A fitted model's guesses for real and hypothetical materials (not first-principles results).

Si0.81Ti0.19OxNy glass (N/(N+O) = 0.35) / an ML model of a learned potential / density ρ: 2.77 g/cm^3
PbBi2Te2Se2 in R-3m / ML-r2SCAN+rVV10 / valence-band hole effective mass: 0.239 m₀
Ga2Pt4NiFe in P4/mmm, No. 123 / ML-DFT-HSE06 / estimated energy band gap: 0.00 eV
SnIn2Ca in P4/mmm, No. 123, (111)-oriented surface / ML-DFT-r2SCAN / E_vac − E_F: 3.68 eV
Zr dissolved in Al at 500 K / ML-DFT-r2SCAN / free energy of grain boundary segregation: -0.45 eV
Cd3Na2GeTeSe5 in Pm, No. 6 / ML-G0W0 with spin-orbit coupling / estimated energy band gap: 1.92 eV
ScB3H12 in P21212, No. 18 / ML-DFT-r2SCAN / m_e*: 2.61 m₀
CdHgCa2S4 in R-3m, No. 166, (10-10)-oriented surface / ML-r2SCAN+rVV10 / γ_surf: 0.66 J/m^2
Bi2CuNbO6 in P21/c, (20-1) surface / ML-DFT-r2SCAN / valence band maximum below the vacuum level: 4.54 eV
Sn3Au4Sb3 in P3m1, No. 156, (01-11)-oriented surface / ML-DFT-r2SCAN / γ_surf: 0.46 J/m^2
MoBaC2 in P4/mmm, No. 123 / ML-DFT-r2SCAN / bulk modulus: 110 GPa
La3Fe2Ge4 in C2/m / ML-DFT-r2SCAN / plasma frequency: 1.44 eV
Pd6Pt2Cu in P4/nmm, (001) surface / ML-DFT-r2SCAN / E_vac − E_F: 4.99 eV
amorphous SiO2/HfO2 with a mixed-oxide dipole layer (75% B, 25% Al) / ML-DFT-r2SCAN (remark: a learned potential made the glass; this method failed a lab check; the HfO2 is largely crystalline) / threshold voltage shift ΔV_th: -0.107 V
Au5Sn/CdZnTe2(001) interface / ML-r2SCAN with HSE06 band edges (remark: this method failed a lab check) / Schottky barrier to the conduction band: 0.70 eV
FeTl3I5 in Pmma, No. 51 / ML-r2SCAN+U / m_e*: 6.7 m₀
Ir2Sn3Cu4In3Zn in C2/m, No. 12 / ML-DFT-r2SCAN / estimated energy band gap: 0.00 eV
Pt(111) on Al-ended Ta2AlC(0001) (211 MAX structure) / ML-r2SCAN+rVV10 (remark: this method failed a lab check) / reversible work per unit area to separate the interface into two free surfaces: 5.05 J/m^2
two-layer CoI2 / ML-r2SCAN+rVV10 (remark: this method failed a lab check) / energy per unit area required to separate the layers: 0.217 J/m^2
SnAg2Cu4Fe2Se8 in R3m, No. 160 / ML-r2SCAN+rVV10 / formation energy: -0.23 eV per atom
amorphous As37Zn16S47 / ML-r2SCAN with HSE06's shift (remark: a learned potential made the glass; this method failed a lab check) / estimated optical band gap E_g from the Tauc plot: 1.77 eV
Hf3Pb5C2O15 in Cm, No. 8 / ML-DFT-r2SCAN / high-frequency relative permittivity: 4.74
hexagonal SrPd5(10-10) deposited on tetragonal CuInTe2(110), coincidence cell 2 / ML-r2SCAN+rVV10 with HSE06 band edges (remark: this method failed a lab check) / Schottky barrier to the conduction band: 0.35 eV
MoSc4Hf in P-3m1, No. 164, (0001)-oriented surface / ML-DFT-r2SCAN / E_vac − E_F: 3.21 eV